# Neural-network predictions for materials that may not exist (not calculations)

Gd3ScTlGa5O15 (Pnma) by ML-HSE06 -> high-frequency dielectric constant ε∞ 4.23